Learned estimates of DFT results for real and hypothetical materials (not first-principles results).

Formula & Symmetry & System & Method & Remark & Result \\
\hline
a-TiGeON (26.8 at.% Ti, 8.9 at.% Ge, 49.4 at.% O and 14.8 at.% N) & - & - & ML-DFT-HSE06 & a learned potential made the glass & predicted E_g including tail states 3.0 eV \\
hexagonal Ba₄Ta₂O₉(0001)/monoclinic Ga₂O₃(100) interface & - & - & ML-r2SCAN+rVV10 & this method failed a lab check & ideal work of separation (W_sep) 0.4 J/m^2 \\
As₂Ba₂Sc & No. 72 & (Ba_Sc + Sc_Ba) defect complex, charge: 0 & ML-DFT-r2SCAN & - & formation energy of a pair of neighbouring anti-site defects 2.3 eV \\
junction between GaAs and In₀.₁₂₅Al₀.₀₆₂₅Ga₀.₈₁₂₅As₀.₇₅P₀.₂₅, strained to GaAs (110) & - & - & ML-HSE06 + spin-orbit coupling & this method failed a lab check & conduction band step from GaAs to In₀.₁₂₅Al₀.₀₆₂₅Ga₀.₈₁₂₅As₀.₇₅P₀.₂₅ 0.1 eV \\
SnTa₈ & No. 139 & - & ML-DFT-r2SCAN & - & formation energy from the elements 0.0 eV/atom \\
a-Ta–Ge–Se–S (5 at.% Ta, 14 at.% Ge, 12 at.% Se and 69 at.% S) & - & - & ML-r2SCAN with HSE06's shift & a learned potential made the glass; this method failed a lab check & predicted optical band gap (Tauc) 2.1 eV \\
BiPd₄Pt & No. 12 & palladium vacancy migration, path: the easiest & ML-r2SCAN on a learned potential's paths & - & migration barrier E_m 0.8 eV \\
Ag₂CaGeS₄(001) surface & No. 121 & - & ML-DFT-r2SCAN & - & ionisation energy 5.6 eV \\
As₂MnPdSr & No. 119 & - & ML-DFT-r2SCAN & - & bulk elastic modulus 63 GPa \\
As₂HgSr₂(110) surface & No. 36 & - & ML-r2SCAN+rVV10 & - & ionisation energy 3.6 eV \\
amorphous germanium boron hafnium oxide (B/(Ge+B+Hf) = 0.29, Hf/(Ge+B+Hf) = 0.26) & - & - & ML-r2SCAN+rVV10 & a learned potential made the glass & Young's modulus (Y) 64 GPa \\
face-centered cubic Pt & - & dilute Sc impurity & ML-DFT-r2SCAN & - & enthalpy of dissolution of the solute from its elemental form -4.4 eV \\
Pt-terminated PtCoO₂(0001)–W(110) interface & - & - & ML-r2SCAN+rVV10 & this method failed a lab check & separation work 6.5 J/m^2 \\
amorphous Si85Zr15 oxynitride with 71% N & - & - & ML-r2SCAN+rVV10 & a learned potential made the glass & volumetric mass density 3.3 g/cc \\
amorphous SrHfO₃/GaN & - & - & ML-r2SCAN with hybrid band edges & a learned potential made the glass; this method failed a lab check & electron barrier height 1.8 eV \\
amorphous Ta0.8Zr0.2O2.4 on monolayer MoTe2 & - & - & ML-r2SCAN with hybrid band edges & a learned potential made the glass; this method failed a lab check & electron barrier height 0.6 eV \\